Estimates, from a fitted model

# ML-estimated energy of formation [eV atom⁻¹]; ML-estimated thermal conductivity [W/(m K)]; ML-estimated Knoop hardness [GPa]
AgNaAl2P2O9 is -2.67 1.38 5.7
Pr2Ta17 [R-3m, No. 166] is 0.03 12.8 4.29
MnSe3 is -0.48 1.82 2.01
Sb4N15 is 0.74 5.1 2.59
C3BrN2 is 0.56 3.54 1.51
Fe2Se3 is -0.35 3.04 1.77
Tl6W4O21 is -1.51 3.74 4.29
BIr2 [Fm-3m, No. 225] is -0.12 30.8 10.1
Hf4SiAs4 is -1.03 6.1 8.0
Dy2Mn3Cl12 is -1.99 1.10 0.96
Sc2V is -0.01 10.0 1.94
Al2CoSb3 is -0.23 14.6 4.32
ZnW6O13 is -1.97 5.4 13.9
Ce5Si3 is -0.72 1.50 3.97
Ga2Pd is -0.51 54 3.27
KH2OF is -1.82 1.78 0.76
HfAl0.97Zn2.03 is -0.40 51 3.59
Sc2HgO4 is -2.94 4.19 7.1
Fe2O9Y4 is -3.21 5.8 8.0
Ru10Hf7 is -0.55 17.4 6.4
Cs6MnGe3S10 is -1.16 0.68 1.33
O4Sr3 is -2.72 2.79 4.52
Pd3Sn4 is -0.52 27.2 3.50
MnTeHgS2 is -0.49 0.86 1.23